Values estimated by a neural network (not simulated directly):

HfAl3 deposited on BAs(001) / ML-r2SCAN with HSE06 band edges (remark: this method failed a lab check) / electron barrier 1.1 eV
ZrCu5 deposited on ZnTe(110) / ML-r2SCAN with HSE06 band edges (remark: this method failed a lab check) / electron barrier 1.0 eV
ErS deposited on 6H-SiC(0001) / ML-r2SCAN with HSE06 band edges (remark: this method failed a lab check; 4f levels left out) / electron barrier 1.2 eV
LaPd3 deposited on Si(110) / ML-r2SCAN with HSE06 band edges (remark: this method failed a lab check) / electron barrier 0.6 eV
Ti3Ir deposited on Si(110) / ML-r2SCAN with HSE06 band edges (remark: this method failed a lab check) / electron barrier 0.3 eV
ScB12 deposited on β-Ga2O3(001) / ML-r2SCAN with HSE06 band edges (remark: this method failed a lab check) / electron barrier 0.1 eV
MoP deposited on In2AsP(110) / ML-r2SCAN with HSE06 band edges (remark: this method failed a lab check) / electron barrier -0.1 eV
Nb5Si3 deposited on c-BN(001) / ML-r2SCAN with HSE06 band edges (remark: this method failed a lab check) / electron barrier 3.2 eV
Ti3Au deposited on Si(100), with Mo segregation / ML-r2SCAN with HSE06 band edges (remark: this method failed a lab check) / electron barrier 0.3 eV
HfGe2 deposited on SiGe(100) / ML-r2SCAN with HSE06 band edges (remark: this method failed a lab check) / electron barrier 0.6 eV
WIr3 deposited on CdSe(0001) / ML-r2SCAN with HSE06 band edges (remark: this method failed a lab check) / electron barrier -0.3 eV
WNi4 deposited on Ge(111) / ML-r2SCAN with HSE06 band edges (remark: this method failed a lab check) / electron barrier 0.6 eV
VSi2 deposited on 4H-SiC(0001) / ML-r2SCAN with HSE06 band edges (remark: this method failed a lab check) / electron barrier 1.5 eV
Ti5Te4 on AlN(10-10) / ML-r2SCAN with HSE06 band edges (remark: this method failed a lab check) / electron barrier 2.3 eV
ReB2 deposited on 3C-SiC(100) / ML-r2SCAN with HSE06 band edges (remark: this method failed a lab check) / electron barrier 0.3 eV
ZrTe3 deposited on diamond(100) / ML-r2SCAN with HSE06 band edges (remark: this method failed a lab check) / electron barrier 3.9 eV
PdAs2 deposited on 3C-SiC(100) / ML-r2SCAN with HSE06 band edges (remark: this method failed a lab check) / electron barrier 0.6 eV
Pd on Si(001) / ML-r2SCAN with HSE06 band edges (remark: this method failed a lab check) / electron barrier 0.6 eV
Ni4B3 on 6H-SiC(000-1) / ML-r2SCAN with HSE06 band edges (remark: this method failed a lab check) / electron barrier 1.0 eV
CuAl2 deposited on O-terminated diamond(100) / ML-r2SCAN with HSE06 band edges (remark: this method failed a lab check) / electron barrier 3.1 eV
YB2 deposited on Si(111) / ML-r2SCAN with HSE06 band edges (remark: this method failed a lab check) / electron barrier 0.4 eV
V3Ir deposited on AlAs(001) / ML-r2SCAN with HSE06 band edges (remark: this method failed a lab check) / electron barrier 1.0 eV
HfIr3 deposited on AlGaN2(0001) / ML-r2SCAN with HSE06 band edges (remark: this method failed a lab check) / electron barrier 1.9 eV
YRh2 on Si(001), with segregated Ti / ML-r2SCAN with HSE06 band edges (remark: this method failed a lab check) / electron barrier 0.5 eV